Estimated by a model fitted to DFT

Pt(001) in contact with Y2SiO5(001)
functional: surrogate r²SCAN+rVV10
remark: this method failed a lab check: a work of adhesion's change between two substrates
reversible work per unit area to separate the interface into two free surfaces: 1.2 J/m²

P6/mmm AlB2(0001)/P4/mbm KAlF4(102) interface
functional: surrogate r²SCAN+rVV10
remark: this method failed a lab check: work of separation
work per unit area to separate the interface into two free surfaces: 0.3 J/m²

Fm-3m Al(110) on Pbam Y4C5(100)
functional: surrogate r²SCAN+rVV10
work per unit area to separate the interface into two free surfaces: 1.7 J/m²

Fd-3m YIr2(100)/Pm-3m LaSn3(100) interface
functional: surrogate r²SCAN+rVV10
work per unit area to separate the interface into two free surfaces: 2.8 J/m²

La(001) in contact with SrF2(110)
functional: surrogate r²SCAN+rVV10
remark: this method failed a lab check: a work of adhesion's change between two substrates
reversible work per unit area to separate the interface into two free surfaces: 0.7 J/m²

P42/mnm ZnF2(101)/I-42d CuInTe2(110) interface
functional: surrogate r²SCAN+rVV10
work per unit area to separate the interface into two free surfaces: 0.4 J/m²

La(001) in contact with MoSi2(110)
functional: surrogate r²SCAN+rVV10
remark: this method has passed no lab check, and failed one on pairs that react
reversible work per unit area to separate the interface into two free surfaces: 2.6 J/m²

P-1 Nb2Se9(010)/R-3m KHoS2(10-14) interface
functional: surrogate r²SCAN+rVV10
work per unit area to separate the interface into two free surfaces: 0.5 J/m²

Fm-3m MgO(100)/P2/c InTaO4(110) interface
functional: surrogate r²SCAN+rVV10
work per unit area to separate the interface into two free surfaces: 1.1 J/m²

P3121 BeF2(10-10) on Fm-3m Li2S(110)
functional: surrogate r²SCAN+rVV10
work per unit area to separate the interface into two free surfaces: 0.8 J/m²

Pa-3 CuS2(100)/P4/mmm CuAu(110) interface
functional: surrogate r²SCAN+rVV10
work per unit area to separate the interface into two free surfaces: 1.2 J/m²

P63/mcm Zr5Al3C(10-10)/Pm-3m YZn(110) interface
functional: surrogate r²SCAN+rVV10
work per unit area to separate the interface into two free surfaces: 2.6 J/m²

Fm-3m Au(110) on Im-3m Na(111)
functional: surrogate r²SCAN+rVV10
work per unit area to separate the interface into two free surfaces: 1.9 J/m²

Ce(001) on TaN(11−20) (ε-TaN structure)
functional: surrogate r²SCAN+rVV10
remark: this method has passed no lab check, and failed one on pairs that react
reversible work per unit area to separate the interface into two free surfaces: 3 J/m²

Pm-3m LaZn(110)/P-62m TaN(10-11) interface
functional: surrogate r²SCAN+rVV10
work per unit area to separate the interface into two free surfaces: 2.8 J/m²

P21/c MoO2(100)/Pm-3m TiIr3(111) interface
functional: surrogate r²SCAN+rVV10
work per unit area to separate the interface into two free surfaces: 2.8 J/m²

Cmcm HfTe5(010)/P6/mmm NbAu2(10-10) interface
functional: surrogate r²SCAN+rVV10
work per unit area to separate the interface into two free surfaces: 1.9 J/m²

C2/m Gd3BiO3(20-1) on P-3m1 MgBr2(0001)
functional: surrogate r²SCAN+rVV10
work per unit area to separate the interface into two free surfaces: 0.3 J/m²

Pnma Cr3C2(001) on Fd-3m ZnRh2O4(100)
functional: surrogate r²SCAN+rVV10
remark: this method failed a lab check: work of separation
work per unit area to separate the interface into two free surfaces: 4 J/m²

Pm-3m BaNbO3(100)/Fddd TiSi2(010) interface
functional: surrogate r²SCAN+rVV10
work per unit area to separate the interface into two free surfaces: 1.9 J/m²

P4/mmm FePt(100)/Fm-3m SrF2(110) interface
functional: surrogate r²SCAN+rVV10
remark: this method failed a lab check: work of separation
work per unit area to separate the interface into two free surfaces: 0.7 J/m²

Cmcm CrB(021)/Fm-3m Al(111) interface
functional: surrogate r²SCAN+rVV10
work per unit area to separate the interface into two free surfaces: 4.8 J/m²

Pa-3 PdAs2(100)/P21/m Pt6Si5(001) interface
functional: surrogate r²SCAN+rVV10
work per unit area to separate the interface into two free surfaces: 2.1 J/m²

R-3 Pd20Te7(01-12)/F-43m CdTe(110) interface
functional: surrogate r²SCAN+rVV10
remark: this method failed a lab check: work of separation
work per unit area to separate the interface into two free surfaces: 1.1 J/m²